These calculated values have been blurred a little, so none is exact.

Checked the approximate r²SCAN+rVV10 W$_{sep}$ for the Pd(111)–ZrO$_2$(111) (baddeleyite structure) interface (remark: this method failed a lab check: a work of adhesion's change between two substrates) and got 0.90 J/m².
Checked the approximate r²SCAN+rVV10 W$_{sep}$ for P6222 NbGe2(0001) on Pm-3n Cr3Si(110) and got about 4.3 J/m².
Within the approximate r²SCAN+rVV10 approximation, the W$_{sep}$ for fcc Ag(100) deposited on orthorhombic Cu$_3$Sn(001) takes the value 1.27 J/m².
When I4/mcm Cr5B3(101) on P21/m HfSe3(001) (remark: this method failed a lab check: work of separation) is treated with approximate r²SCAN+rVV10, the W$_{sep}$ is about 2.29 J/m².
Property: W$_{sep}$; system: Ag(001) on B-ended ZrB2(0001) (aluminium diboride structure); approximate r²SCAN+rVV10 value: 2.7 J/m².
Density functional theory with approximate r²SCAN+rVV10 puts the W$_{sep}$ for tetragonal Rb$_2$HgO$_2$(001) deposited on cubic BAs(110) at 0.49 J/m².
Applied to cubic LaB$_6$(111) deposited on cubic HoTe(100), approximate r²SCAN+rVV10 gives the W$_{sep}$ as 1.17 J/m².
